Machine-learning estimates, not calculations

With ML-estimated HSE06, we obtain for Ga on C's site next to interstitial F in 4H-SiC a binding energy of the -2 complex of -0.1 eV.
With estimated HSE06, we obtain for O on Sb's site next to O on Sb's site in zinc-blende GaSb in F-43m a pair binding energy at total charge -2 of 0.39 eV.
Calculations on Ag on Sr's site next to La on Sr's site in tetragonal SrTiO3 with surrogate HSE06 yield a complex binding energy for total charge 0 of -0.05 eV.
With ML-estimated HSE06, we obtain for tantalum substituting for gallium next to a missing oxygen atom in β-Ga2O3 in C2/m an energy released by the reaction Ta_Ga(+1) + v_O(0) → Ta_Ga–v_O(+1) of -0.02 eV.